Surrogate-model predictions

With ML-r2SCAN+rVV10, we obtain for cubic YPt$_{3}$(111) on monoclinic MoO$_{2}$(10$\bar{1}$) an interfacial work of separation of 1.6 J m-2.

Calculations on orthorhombic TaNi$_{3}$(001) on tetragonal Co$_{2}$B(110) with ML-r2SCAN+rVV10 yield an interfacial work of separation of 4.6 J m-2.

Calculations on tetragonal YB$_{4}$(100) on tetragonal Ga$_{2}$Te$_{5}$(100) with ML-r2SCAN+rVV10 (remark: this method failed a lab check: work of separation) yield an interfacial work of separation of 1.7 J m-2.

Calculations on P63/mcm Zr5Ge3(10-10) on R-3m AgScO2(0001) with ML-r2SCAN+rVV10 (remark: this method failed a lab check: work of separation) yield an interfacial work of separation of 2.8 J m-2.

Calculations on orthorhombic Mo$_{2}$C(101) on cubic TmAu(100) with ML-r2SCAN+rVV10 yield an interfacial work of separation of 3.7 J m-2.

Calculations on tetragonal LiOH(001) on cubic PbS(110) with ML-r2SCAN+rVV10 yield an interfacial work of separation of 0.4 J m-2.

With ML-r2SCAN+rVV10, we obtain for trigonal La$_{2}$O$_{2}$S(01$\bar{1}$1) on orthorhombic AlGaN$_{2}$(110) [wurtzite (10-10)] an interfacial work of separation of 1.3 J m-2.

With ML-r2SCAN+rVV10, we obtain for α-Al(110) on tetragonal Hf$_{3}$Si$_{2}$(100) an interfacial work of separation of 3.3 J m-2.

With ML-r2SCAN+rVV10, we obtain for α-Al(110) on hexagonal Nb$_{3}$S$_{4}$(10$\bar{1}$0) an interfacial work of separation of 1.6 J m-2.

Calculations on Pnma NiSi(111) on R-3m PtCoO2(0001) with ML-r2SCAN+rVV10 yield an interfacial work of separation of 5.8 J m-2.

With ML-r2SCAN+rVV10, we obtain for Fm-3m Al(110) on Pnma SrNbO3(100) an interfacial work of separation of 1.9 J m-2.

Calculations on P63/m Nb3Se4(10-10) on P63/mmc Cr2AlC(0001) with ML-r2SCAN+rVV10 yield an interfacial work of separation of 2.1 J m-2.

Calculations on tetragonal W$_{2}$B(001) on cubic ScF$_{3}$(100) with ML-r2SCAN+rVV10 (remark: this method failed a lab check: work of separation) yield an interfacial work of separation of 0.9 J m-2.

Calculations on bcc Na(111) on hexagonal Ta$_{2}$AlC(0001) with ML-r2SCAN+rVV10 yield an interfacial work of separation of 1.5 J m-2.

Calculations on B2 VTc(110) on monoclinic NbAs$_{2}$(001) with ML-r2SCAN+rVV10 yield an interfacial work of separation of 4.3 J m-2.

Calculations on TaN(10$\bar{1}$0) [P$\bar{6}$m2] on CsCl-type ThTe(100) with ML-r2SCAN+rVV10 yield an interfacial work of separation of 3.3 J m-2.

Calculations on NaCl-type ErAs(100) on cubic SrMg(100) with ML-r2SCAN+rVV10 yield an interfacial work of separation of 1.4 J m-2.

With ML-r2SCAN+rVV10, we obtain for hexagonal Be(0001) on trigonal La$_{2}$O$_{3}$(0001) (remark: this method failed a lab check: work of separation) an interfacial work of separation of 1.4 J m-2.

Calculations on hexagonal WB$_{2}$(0001) on CaCu5-type ThIr$_{5}$(10$\bar{1}$0) with ML-r2SCAN+rVV10 yield an interfacial work of separation of 5.5 J m-2.

With ML-r2SCAN+rVV10, we obtain for rutile RuO$_{2}$(110) on WC-type ZrTe(11$\bar{2}$0) an interfacial work of separation of 3.7 J m-2.

Calculations on hexagonal PtSb(10$\bar{1}$0) on C15 MgCu$_{2}$(110) with ML-r2SCAN+rVV10 yield an interfacial work of separation of 2.1 J m-2.

Calculations on α2-Ti$_{3}$Al(0001) on Cu3Au-type PaIr$_{3}$(110) with ML-r2SCAN+rVV10 yield an interfacial work of separation of 5.4 J m-2.

With ML-r2SCAN+rVV10, we obtain for tetragonal TiAlN$_{2}$(001) [rock salt (100)] on rhombohedral CuAlO$_{2}$(01$\bar{1}$2) (remark: this method failed a lab check: work of separation) an interfacial work of separation of 2.5 J m-2.

Calculations on Pm-3m ScRh3(111) on Fddd TiSi2(010) with ML-r2SCAN+rVV10 yield an interfacial work of separation of 4.3 J m-2.

With ML-r2SCAN+rVV10, we obtain for cubic Mg$_{3}$NF$_{3}$(100) on rhombohedral NaInSe$_{2}$(10$\bar{1}$4) an interfacial work of separation of 0.8 J m-2.

Calculations on perovskite NdScO$_{3}$(100) on zinc-blende BeTe(110) with ML-r2SCAN+rVV10 yield an interfacial work of separation of 1.7 J m-2.

Calculations on hexagonal NbAu$_{2}$(10$\bar{1}$0) on monoclinic BiVO$_{4}$(110) with ML-r2SCAN+rVV10 (remark: this method failed a lab check: work of separation) yield an interfacial work of separation of 3.1 J m-2.

Calculations on Fm-3m AcH2(111) on Pm-3m FeNi3(111) with ML-r2SCAN+rVV10 yield an interfacial work of separation of 2.4 J m-2.

With ML-r2SCAN+rVV10, we obtain for tetragonal WSi$_{2}$(101) on tetragonal BaTiO$_{3}$(100) (remark: this method failed a lab check: work of separation) an interfacial work of separation of 1.8 J m-2.

Calculations on fcc Co(100) on cubic HfPdSn(100) with ML-r2SCAN+rVV10 (remark: this method failed a lab check: work of separation) yield an interfacial work of separation of 3.4 J m-2.

Calculations on kagome CoSn(10$\bar{1}$0) on loellingite FeAs$_{2}$(010) with ML-r2SCAN+rVV10 (remark: this method failed a lab check: work of separation) yield an interfacial work of separation of 2.6 J m-2.

Calculations on body-centered tetragonal In(101) on SiO$_{2}$(101) [P4$_{1}$2$_{1}$2] with ML-r2SCAN+rVV10 (remark: this method failed a lab check: work of separation) yield an interfacial work of separation of 1.7 J m-2.